Estimates, from a fitted model

RbCS0.85NO0.15    ML-estimated band gap    4.09 eV

Sr0.05Ba1.95GaInO5    ML-estimated band gap    3.42 eV

YbBSi3 (Pm-3m)    ML-estimated lattice constant    4.487 Å

Si2Pt    ML-estimated Young's modulus    170 GPa